Machine-learning estimates, not calculations

| formula | symmetry | case | functional | remark | result |
|---|---|---|---|---|---|
| Ge | - | Au_int [+1], diamond-cubic | ML-predicted r2SCAN | - | migration barrier 0.19 eV |
| wurtzite AlN | - | single I atom replacing N adjacent to the Mo-on-Al substitution | ML-estimated HSE06 | shallow levels aren't counted | energy of the +4/+3 transition above the valence band top 1.17 eV |
| wurtzite GaN | - | Ag in interstitial configuration carrying total charge +1 | surrogate r2SCAN | - | migration barrier 0.75 eV |
| CuAu-I ordered InGaAs2 | P-4m2 | extra Ga atom between lattice sites in the first coordination shell of the Li-on-In substitution, an ordered alloy | surrogate HSE06 | - | pair binding energy for a Fermi level at mid-gap 2.83 eV |
| monoclinic HfO2 | - | single P atom replacing O adjacent to substitutional Mg on the Hf site | surrogate HSE06 | shallow levels aren't counted | +1/-1 ionization level above the VBM 3.2 eV |
| h-BN | - | one Cu atom in an interstitial position in the first coordination shell of the C-on-B substitution | ML-estimated HSE06 | - | binding energy for all-neutral constituents 2.01 eV |
| InGaZnO4 | P2/m | Se on O's site next to interstitial vanadium (V, which isn't a vacancy), an ordered alloy | ML-predicted DFT-HSE06 | - | complex binding energy for EF at midgap (positive if bound) 0.23 eV |
| HfSiO4 | I41/amd | +1 state of interstitial B atoms, zircon-type | ML-estimated HSE06 | - | migration energy 1.19 eV |
| wurtzite ZnO | - | vacancy on the O sublattice directly beside Y at a site normally held by Zn | ML-HSE06 | - | fixed-charge binding energy for Y_Zn(+1) + v_O(0) → Y_Zn–v_O(+1) -0.09 eV |
| 4H-SiC | - | Si occupying one C site immediately neighbouring Pt substituting for Si | estimated HSE06 | shallow levels aren't counted | transition level above valence band (0/-1) 1.82 eV |
| silicon | - | interstitial H beside O replacing a Si atom | ML-estimated HSE06 | shallow levels aren't counted | ε(+1/0) referenced to the valence band edge 0.81 eV |
| alpha-CaF2 | - | one H atom in an interstitial position directly beside Ge substituting for Ca | ML-predicted HSE06 | - | defect-pair binding energy for Ge_Ca(0) + H_i(+1) → Ge_Ca–H_i(+1) 1.64 eV |
| monoclinic ZrO2 | - | Ba on Zr's site next to interstitial C | surrogate HSE06 | shallow levels aren't counted | thermodynamic charge transition level (-3/-4) from the valence band 4.19 eV |
| bixbyite In2O3 | Ia-3 | complex of substitutional Be on the In site and the V_In defect at nearest-neighbour separation | ML-predicted HSE06 | - | association energy for Be_In(-1) + v_In(0) → Be_In–v_In(-1) 0.62 eV |
| θ-Al2O3 | - | Sb occupying one Al site adjacent to an extra Li atom between lattice sites | estimated HSE06 | shallow levels aren't counted | +3/+1 thermodynamic level (from VBM) 3.15 eV |
| rock-salt MgO | - | In on Mg's site next to Nb on Mg's site | ML-estimated HSE06 | shallow levels aren't counted | ε(0/-1) referenced to the valence band edge 6.29 eV |